Neural-network predictions for possibly hypothetical materials (not simulated directly).

When interstitial H in AlV3O9 (space group C2/c) is calculated with ML-HSE06 (remark: further charges may be stable), the transition level above valence band (+1/0) is 2.51 eV.

When a chlorine-for-oxygen substitution in monoclinic vanadium pentoxide (space group Cc) is calculated with ML-r²SCAN with HSE06 band edges (remark: further charges may be stable), the transition level above valence band (+1/0) is 2.38 eV.

When antisite sulfur on the manganese sublattice in cubic FeMn$_{3}$S$_{4}$ (space group P-43m) is calculated with ML-r²SCAN+rVV10 with HSE06 band edges (remark: further charges may be stable), the transition level above valence band (+1/0) is 0.48 eV.

When a zirconium-for-lanthanum substitution in tetragonal Cu$_{2}$La$_{2}$O$_{2}$STe (space group P4mm) is calculated with ML-DD-RSH-CAM (remark: further charges may be stable), the transition level above valence band (+1/0) is 1.87 eV.

When an oxygen vacancy in triclinic CuK$_{6}$O$_{8}$Si$_{2}$ (space group P-1) is calculated with ML-HSE06 (remark: further charges may be stable), the transition level above valence band (+1/0) is 1.83 eV.

We ran ML-HSE06 on a native strontium interstitial in trigonal Bi$_{2}$Mg$_{2}$Sr (space group P-3m1) (remark: further charges may be stable) and found that its transition level above valence band (+1/0) is 1.16 eV.

When a silicon-for-indium substitution in triclinic In$_{5}$O$_{12}$Sc$_{3}$ (space group P-1) is calculated with ML-r²SCAN with HSE06 band edges (remark: further charges may be stable), the transition level above valence band (+1/0) is 3.72 eV.

When a nitrogen vacancy in monoclinic Al$_{7}$N$_{8}$Sc (space group Cm) is calculated with ML-DD-RSH-CAM (remark: further charges may be stable), the transition level above valence band (+1/0) is 4.34 eV.

When Mg on Cu's site in Cu3VS4 (space group P-43m) is calculated with ML-r²SCAN with HSE06 band edges (remark: further charges may be stable), the transition level above valence band (+1/0) is 0.91 eV.

We ran ML-r²SCAN+rVV10 with HSE06 band edges on an antimony-for-selenium substitution in tetragonal Ba$_{2}$HgSe$_{2}$ (space group P4$_{2}$/mcm) (remark: further charges may be stable) and found that its transition level above valence band (+1/0) is 0.40 eV.

We ran ML-r²SCAN with HSE06 band edges on antisite tungsten on the dysprosium sublattice in orthorhombic Dy$_{2}$O$_{6}$W (space group P2$_{1}$2$_{1}$2$_{1}$) (remark: further charges may be stable; 4f levels left out) and found that its transition level above valence band (+1/0) is 3.84 eV.

When interstitial hydrogen in orthorhombic BaGaLaO$_{4}$ (space group P2$_{1}$2$_{1}$2$_{1}$) is calculated with ML-DD-RSH-CAM (remark: further charges may be stable), the transition level above valence band (+1/0) is 4.96 eV.

We ran ML-r²SCAN with HSE06 band edges on interstitial Al in CaAl4O7 (space group Pmn21) (remark: further charges may be stable) and found that its transition level above valence band (+1/0) is 6.03 eV.

When a native oxygen interstitial in trigonal CeO$_{4}$Th (space group P-3m1) is calculated with ML-r²SCAN with HSE06 band edges (remark: further charges may be stable), the transition level above valence band (+1/0) is 0.85 eV.

When Mn on Zr's site in CrZr2O7 (space group Cmc21) is calculated with ML-r²SCAN with HSE06 band edges (remark: further charges may be stable), the transition level above valence band (+1/0) is 1.03 eV.

When a sulfur vacancy in hexagonal AlCdLa$_{3}$S$_{7}$ (space group P6$_{3}$) is calculated with ML-DD-RSH-CAM (remark: further charges may be stable), the transition level above valence band (+1/0) is 2.50 eV.

We ran ML-DD-RSH-CAM on Mo on V's site in Bi4V2O11 (space group P-1) (remark: further charges may be stable) and found that its transition level above valence band (+1/0) is 2.62 eV.

We ran ML-r²SCAN with HSE06 band edges on a uranium vacancy in monoclinic uranyl iodate (space group P2$_{1}$/c) (remark: further charges may be stable) and found that its transition level above valence band (+1/0) is 1.46 eV.

We ran ML-HSE06 on a fluorine-for-selenium substitution in monoclinic La$_{4}$N$_{2}$Se$_{3}$ (space group C2/c) (remark: further charges may be stable) and found that its transition level above valence band (+1/0) is 2.40 eV.

We ran ML-r²SCAN with HSE06 band edges on a native oxygen interstitial in rhombohedral Cd$_{2}$Ge$_{2}$O$_{9}$W (space group R-3) (remark: further charges may be stable) and found that its transition level above valence band (+1/0) is 1.47 eV.

When Zr vacancy in Zr2TiO6 (space group Pbcn) is calculated with ML-HSE06 (remark: further charges may be stable), the transition level above valence band (+1/0) is 1.39 eV.

We ran ML-r²SCAN with HSE06 band edges on a native oxygen interstitial in monoclinic GaO$_{12}$Sc$_{7}$ (space group C2/c) (remark: further charges may be stable) and found that its transition level above valence band (+1/0) is 0.93 eV.

We ran ML-HSE06 on interstitial hydrogen in tetragonal strontium tungstate (space group I4$_{1}$/a) (remark: further charges may be stable) and found that its transition level above valence band (+1/0) is 4.20 eV.

We ran ML-HSE06 on a chlorine-for-oxygen substitution in inverse spinel zinc orthostannate (space group P4$_{1}$22) (remark: further charges may be stable) and found that its transition level above valence band (+1/0) is 3.27 eV.

When a fluorine-for-oxygen substitution in orthorhombic barium orthosilicate (space group Ama2) is calculated with ML-r²SCAN+rVV10 with HSE06 band edges (remark: further charges may be stable), the transition level above valence band (+1/0) is 5.07 eV.

When a fluorine-for-sulfur substitution in orthorhombic zirconium trisulfide (space group Cmcm) is calculated with ML-HSE06 (remark: further charges may be stable), the transition level above valence band (+1/0) is 1.68 eV.

We ran ML-r²SCAN+rVV10 with HSE06 band edges on a native oxygen interstitial in orthorhombic Gd$_{2}$Ni$_{2}$O$_{5}$ (space group Pnma) (remark: further charges may be stable) and found that its transition level above valence band (+1/0) is 0.49 eV.

We ran ML-DD-RSH-CAM on U on Rb's site in RbCuUTe3 (space group Cmcm) (remark: further charges may be stable) and found that its transition level above valence band (+1/0) is 1.66 eV.

When a lithium-for-calcium substitution in monoclinic BiCaO$_{5}$V (space group P2$_{1}$/c) is calculated with ML-HSE06 (remark: further charges may be stable), the transition level above valence band (+1/0) is 0.47 eV.

We ran ML-r²SCAN+rVV10 with HSE06 band edges on a praseodymium-for-cadmium substitution in monoclinic CdCu$_{2}$GeSe$_{3}$Te (space group Cm) (remark: further charges may be stable; 4f levels left out) and found that its transition level above valence band (+1/0) is 0.77 eV.

When a native oxygen interstitial in tetragonal O$_{4}$PbSn (space group I4$_{1}$/a) is calculated with ML-r²SCAN with HSE06 band edges (remark: further charges may be stable), the transition level above valence band (+1/0) is 1.29 eV.

When a technetium-for-magnesium substitution in orthorhombic Cd$_{2}$MgSSe$_{2}$ (space group Cmc2$_{1}$) is calculated with ML-r²SCAN+rVV10 with HSE06 band edges (remark: further charges may be stable), the transition level above valence band (+1/0) is 1.53 eV.